Crystal & Symmetry & Method & Remark & Result \\
\hline
HfGe2 on AlGaN2(10-10) & - & ML-r2SCAN with HSE06 band edges & this method failed a lab check & Schottky barrier height for holes 2.6 eV \\
HfNbMoZn & P4mm, no. 99 & ML-r²SCAN & - & absorptive part of the interband relative permittivity at 5 eV 12 \\
SrLa6Y3In & P-1, no. 2 & ML-r²SCAN & - & cohesive energy (E_coh) 3.8 eV atom⁻¹ \\
BaAl2SiSe6 & P1 & ML-r²SCAN & - & electron density-of-states effective mass 0.8 m₀ \\
Y2O2S & P-3m1 & ML-r²SCAN & - & predicted derivative of the band gap with respect to ln V -2.5 eV \\
MgSnO(GdO3) & Pnma & ML-r²SCAN & - & predicted derivative of the band gap with respect to ln V 0.0 eV \\
Cs6BeS4 & P4_2/nmc, no. 137 & ML-r2SCAN + spin-orbit coupling & - & valence-band spin-splitting strength αv 0.000 eV Å \\
NbMn2RhB4 & Pmmm & ML-r²SCAN & - & C66 201 GPa \\